Surrogate-model predictions

estimated r²SCAN+rVV10 predicts that Pm-3m LaPb3(111) on top of Im-3m Cr(100) has a work of separation W_sep of 1.78 J m⁻².
estimated r²SCAN+rVV10 predicts that Pm-3m BaMoO3(110) on top of F-43m AlP(110) (remark: this method failed a lab check: work of separation) has a work of separation W_sep of 1.77 J m⁻².
estimated r²SCAN+rVV10 predicts that Fm-3m Rh(110) on top of Pm-3m PbTiO3(100) (remark: this method failed a lab check: work of separation) has a work of separation W_sep of 2.02 J m⁻².
estimated r²SCAN+rVV10 predicts that P6_3/mmc Be(10-11) on top of I4/mcm Hf2Ge(112) has a work of separation W_sep of 2.94 J m⁻².
estimated r²SCAN+rVV10 predicts that Pm-3m Ti3AlN(100) on Fm-3m TiC(100) has a work of separation W_sep of 2.83 J m⁻².
estimated r²SCAN+rVV10 predicts that Fm-3m TaC(100) on P-3m1 SnS2(0001) (remark: this method failed a lab check: work of separation) has a work of separation W_sep of 0.99 J m⁻².
estimated r²SCAN+rVV10 gives F-43m BeTe(100) on top of Fm-3m MnSe(100) a work of separation W_sep of 0.97 J m⁻².
estimated r²SCAN+rVV10 predicts that P-3m1 Sc2C(01-11) on top of Fm-3m Rb2S(110) (remark: this method failed a lab check: work of separation) has a work of separation W_sep of 0.79 J m⁻².
estimated r²SCAN+rVV10 predicts that Im-3m Mo(110) on P42/mnm SnO2(100) (remark: this method failed a lab check: work of separation) has a work of separation W_sep of 3.44 J m⁻².
estimated r²SCAN+rVV10 gives Pnma NdBO3(100) on C2/m As2Te3(100) a work of separation W_sep of 0.32 J m⁻².
estimated r²SCAN+rVV10 predicts that F-43m CdTe(110) on top of P6_3/mmc BaAgSb(10-10) has a work of separation W_sep of 0.72 J m⁻².
estimated r²SCAN+rVV10 gives Re(0001) bonded to Si2N2O(110) (remark: this method failed its lab check) a work of separation W_sep of 2.28 J m⁻².
estimated r²SCAN+rVV10 gives Fm-3m VH2(110) on top of Fm-3m LaSe(100) a work of separation W_sep of 1.84 J m⁻².
estimated r²SCAN+rVV10 predicts that Pnnm CuSe2(001) on top of Fm-3m SrO(100) (remark: this method failed a lab check: work of separation) has a work of separation W_sep of 0.52 J m⁻².
estimated r²SCAN+rVV10 gives I4/mmm MoSi2(101) on P63/mmc Dy(10-10) a work of separation W_sep of 3.6 J m⁻².
estimated r²SCAN+rVV10 predicts that Fe(110) on MgB2(10−11) (aluminium diboride structure) (remark: this method has passed no lab check, and failed one on pairs that react) has a work of separation W_sep of 4.01 J m⁻².